## Sr3Ca2Ge2N6 in C2/c, No. 15, Ca-site Cr (CrCa)
ML-HSE06 results
remark: further charges may be stable
transition level above valence band (0/-1): 2.57 eV

## a-W-Nb (16 at.% Nb, balance W)
ML-r2SCAN results
remark: a learned potential made the glass
density: 16.23 g/cm³

## Ag3Bi on amorphous SiO2
ML-r2SCAN results
remark: a learned potential made the glass
unrelaxed work of separation: 0.04 J/m²

## Na3Ca4Ac2Cd8InS18 in Cm, No. 8
ML-r2SCAN results
electron effective mass: 0.32 electron masses

## xenotime-type ErAsO4, (100) facet, from the bulk band edges
ML-HSE06 results
remark: 4f levels left out
ionization energy: 9.22 eV

## non-crystalline P-Si-Hf-O (cation ratio P:Si:Hf = 39:31:30)
ML-r2SCAN results
remark: a learned potential made the glass
static dielectric constant: 6.41

## corundum-type In2S3, In-site Sn (SnIn)
ML-HSE06 results
remark: further charges may be stable
transition level above valence band (+1/0): 1.37 eV

## Pmn21 Te2SO7(010) on P-4m2 InGaAs2(001) [zincblende (100)]
ML-r²SCAN+rVV10 results
remark: this method failed a lab check
work of separation: 0.12 J/m²

## ErPdIn in F-43m, No. 216
ML-r²SCAN+rVV10 results
remark: without LO-TO splitting
highest zone-center phonon: 144 cm⁻¹

## Cd7ZnIn2S2 in I4/mmm, No. 139
ML-r2SCAN results
plasma frequency: 4.36 eV

## YBiTiO6 in P312
ML-PBEsol results
static dielectric constant: 25.2

## Sr3MoN4 in Pmn2_1, No. 31, temp. 300 K
ML-r2SCAN results
isotopically pure lattice thermal conductivity: 5.1 W/(m K)

## P213 CoSi(100) on P4/mmm Ca3BN3(110)
ML-r²SCAN+rVV10 with HSE06 band edges results
remark: this method failed a lab check
electron barrier: 0.44 eV

## non-crystalline Se-Ge-As (40 at.% Ge and 8 at.% As, balance Se)
ML-r²SCAN+rVV10 results
remark: a learned potential made the glass
formation energy: -0.13 eV/atom

## NiScAlO4 in P-3m1, No. 164
ML-r²SCAN+rVV10 results
shear modulus: 82 GPa

## amorphous Ti55C45 oxide
ML-r2SCAN results
remark: a learned potential made the glass
static dielectric constant: 14.8